Wherever a method is named below, the value is a machine-learned estimate of what it would give, not a calculation or measurement. Some random noise has been added.

Evaluating the best-site segregation energy for one vanadium atom in an interstitial position at the interface of Ge(111) with an overlayer of Tl (remark: an idealized interface) with ML-DFT-r2SCAN gives about -1.7 eV.
Next is Cd on Si(111) with an interstitial nitrogen atom at the interface (remark: an idealized interface), where ML-DFT-r2SCAN puts the minimum segregation energy (interface minus semiconductor interior, at the most favourable site) at about -1.1 eV.
With the ML-DFT-r2SCAN functional, the segregation energy (minimum dopant energy over interface sites minus its energy within the semiconductor) for one iron atom in an interstitial position at the Si(110) face beneath a layer of MoN (remark: an idealized interface) works out to -1.2 eV.
Note that the ML-DFT-r2SCAN segregation energy (energy change on moving the dopant from inside the semiconductor to its most stable interface site) for an interstitial fluorine atom where LaGe meets Si(001) (remark: an idealized interface) is -4.0 eV.
We report the ML-DFT-r2SCAN segregation energy for V<sub>3</sub>Ge on SiGe(110) with carbon occupying one Si site at the interface (remark: an idealized interface) as -1.3 eV.
